# ML estimates for real and hypothetical materials (not calculations)

ML-r2SCAN+rVV10 run on ZrSiSe contact to single-layer SnO finished: unrelaxed work of separation = 0.34 J/m²
ML-r2SCAN+rVV10 run on monolayer PdSe2 on Cr(110) finished: unrelaxed work of separation = 4.90 J/m²
ML-r2SCAN+rVV10 run on TaS2 contact to single-layer MoSi2N4 finished: unrelaxed work of separation = 0.32 J/m²
ML-r2SCAN+rVV10 run on monolayer arsenene on ZrN(100) finished: unrelaxed work of separation = 1.34 J/m²
ML-r2SCAN+rVV10 run on monolayer SnS on Zn(0001) finished: unrelaxed work of separation = 0.54 J/m²
ML-r2SCAN+rVV10 run on Ru(10-11) contact to single-layer Bi2Se3 finished: unrelaxed work of separation = 4.14 J/m²
ML-r2SCAN+rVV10 run on TaC(100) contact to single-layer MoSSe (S side down) finished: unrelaxed work of separation = 0.82 J/m²
ML-r2SCAN+rVV10 run on Y(10-10) contact to single-layer PdS2 finished: unrelaxed work of separation = 6.54 J/m²
ML-r2SCAN+rVV10 run on Tl(10-10) contact to single-layer MoSSe (S side down) finished: unrelaxed work of separation = 0.47 J/m²
ML-r2SCAN+rVV10 run on monolayer SnO on Sn(100) finished: unrelaxed work of separation = 0.36 J/m²
ML-r2SCAN+rVV10 run on Cu3Au(111) contact to single-layer GeS finished: unrelaxed work of separation = 1.00 J/m²
ML-r2SCAN+rVV10 run on VTe2 contact to single-layer Bi2Se3 finished: unrelaxed work of separation = 0.26 J/m²
ML-r2SCAN+rVV10 run on monolayer SnSe2 on VSe2 finished: unrelaxed work of separation = 0.25 J/m²
ML-r2SCAN+rVV10 run on monolayer MoS2 on Mg(0001) finished: unrelaxed work of separation = 0.64 J/m²
ML-r2SCAN+rVV10 run on Pt3Sn(111) contact to single-layer GaS finished: unrelaxed work of separation = 0.42 J/m²
ML-r2SCAN+rVV10 run on Y(0001) contact to single-layer PtS2 finished: unrelaxed work of separation = 4.60 J/m²
ML-r2SCAN+rVV10 run on Ag(100) contact to single-layer PdSe2 finished: unrelaxed work of separation = 1.00 J/m²
ML-r2SCAN+rVV10 run on TaS2 contact to single-layer WSi2N4 finished: unrelaxed work of separation = 0.33 J/m²
ML-r2SCAN+rVV10 run on AuIn2(111) contact to single-layer MoS2 finished: unrelaxed work of separation = 0.47 J/m²
ML-r2SCAN+rVV10 run on Bi(0001) contact to single-layer MoS2 finished: unrelaxed work of separation = 0.30 J/m²
ML-r2SCAN+rVV10 run on In(101) contact to single-layer α-In2Se3 (tetrahedral In down) finished: unrelaxed work of separation = 0.32 J/m²
ML-r2SCAN+rVV10 run on Hf(0001) contact to single-layer WSSe (S side down) finished: unrelaxed work of separation = 2.71 J/m²
ML-r2SCAN+rVV10 run on Nb(110) contact to single-layer BiOBr finished: unrelaxed work of separation = 0.72 J/m²
ML-r2SCAN+rVV10 run on Rh(111) contact to single-layer PtSe2 finished: unrelaxed work of separation = 1.84 J/m²
ML-r2SCAN+rVV10 run on monolayer PdSe2 on Al(100) finished: unrelaxed work of separation = 3.68 J/m²
ML-r2SCAN+rVV10 run on Ta2Se contact to single-layer ZrS2 finished: unrelaxed work of separation = 0.43 J/m²
ML-r2SCAN+rVV10 run on monolayer WSSe (S side down) on Sb(01-12) finished: unrelaxed work of separation = 0.35 J/m²
ML-r2SCAN+rVV10 run on Al(110) contact to single-layer WSSe (S side down) finished: unrelaxed work of separation = 0.59 J/m²
ML-r2SCAN+rVV10 run on Ag(110) contact to single-layer WSSe (S side down) finished: unrelaxed work of separation = 0.73 J/m²
ML-r2SCAN+rVV10 run on Tl(10-10) contact to single-layer arsenene finished: unrelaxed work of separation = 0.42 J/m²
ML-r2SCAN+rVV10 run on ZrSiSe contact to single-layer WS2 finished: unrelaxed work of separation = 0.30 J/m²
ML-r2SCAN+rVV10 run on Ti2CCl2 contact to single-layer PbI2 finished: unrelaxed work of separation = 0.19 J/m²